Output of a DFT surrogate (not simulated directly)

[ML-r²SCAN] Au₃Sc₂Sb (space group Pmm2): wavelength (dip in reflectance) = 532 nm
[ML-r²SCAN] PdPtMgSb (space group F-43m): wavelength (dip in reflectance) = 714 nm
[ML-r²SCAN] Nb₆InS₈ (space group P-3): wavelength (dip in reflectance) = 470 nm
[ML-r²SCAN] CuTaTi₂ (space group P4/mmm): wavelength (dip in reflectance) = 432 nm
[ML-r²SCAN] AlGa₂TePt₄ (space group Pmmm): wavelength (dip in reflectance) = 514 nm
[ML-r²SCAN] Zn₁₁Ni₂ (space group I-43m): wavelength (dip in reflectance) = 507 nm
[ML-r2SCAN+rVV10] Au₃PbAg₂Y₁₄Se₁₄ (space group I-4): wavelength (dip in reflectance) = 512 nm
[ML-r²SCAN] PdNiGa₆In₆Mg₁₀ (space group P-6m2): wavelength (dip in reflectance) = 553 nm
[ML-r²SCAN] HfTiNb2C4 (space group P2/m): wavelength (dip in reflectance) = 657 nm
[ML-r²SCAN] In₃Ir (space group Cmcm): wavelength (dip in reflectance) = 524 nm
[ML-r²SCAN] Ru₃MgLa₅Li₄ (space group P3m1): wavelength (dip in reflectance) = 515 nm
[ML-r²SCAN] Sn₄ScLa (space group P6/mmm): wavelength (dip in reflectance) = 456 nm
[ML-r²SCAN] Al₄Zn₂PdLa (space group P4/nmm): wavelength (dip in reflectance) = 598 nm
[ML-r²SCAN] U₂Co₂Nb (space group Fddd): wavelength (dip in reflectance) = 489 nm
[ML-r²SCAN] HfCu4Pd (space group F-43m): wavelength (dip in reflectance) = 666 nm
[ML-r²SCAN] SnCa₇Si₂N₂ (space group Cmmm): wavelength (dip in reflectance) = 521 nm
[ML-r²SCAN] ZnPdSr₂ (space group Amm2): wavelength (dip in reflectance) = 451 nm
[ML-r²SCAN] NiY₈S₇ (space group Fm-3m): wavelength (dip in reflectance) = 436 nm
[ML-r²SCAN] Cu5In (space group P-62m): wavelength (dip in reflectance) = 446 nm
[ML-r²SCAN] RhIr₂Ga₂AlMn₆ (space group I-42m): wavelength (dip in reflectance) = 539 nm
[ML-r²SCAN] CrRu₂Ge (space group F-43m): wavelength (dip in reflectance) = 478 nm
[ML-r²SCAN] Cu2RhIn8 (space group P4/mmm): wavelength (dip in reflectance) = 554 nm
[ML-r²SCAN] In₂PtNd (space group Cmcm): wavelength (dip in reflectance) = 449 nm
[ML-r2SCAN+rVV10] Y2GaP3 (space group Pmn21): wavelength (dip in reflectance) = 551 nm
[ML-r²SCAN] SmZn2Al2 (space group I4/mmm): wavelength (dip in reflectance) = 486 nm
[ML-r2SCAN+rVV10] Y4NiTe5 (space group R-3m): wavelength (dip in reflectance) = 600 nm
[ML-r²SCAN] Ti4Pd5Al (space group P4/mmm): wavelength (dip in reflectance) = 432 nm
[ML-r²SCAN] ordered Sr₀.₅Ca₀.₅RhAs₂ (space group Amm2): wavelength (dip in reflectance) = 466 nm
[ML-r²SCAN] Rh₅Pt₃PdCu (space group P4/mbm): wavelength (dip in reflectance) = 430 nm
[ML-r²SCAN] Be₂Ta₂C₃ (space group C2): wavelength (dip in reflectance) = 484 nm
[ML-r2SCAN+rVV10] Bi₂Sc₂Ra (space group I4/mmm): wavelength (dip in reflectance) = 533 nm
[ML-r²SCAN] Ho₅La₇As₃Se₉ (space group R-3m): wavelength (dip in reflectance) = 565 nm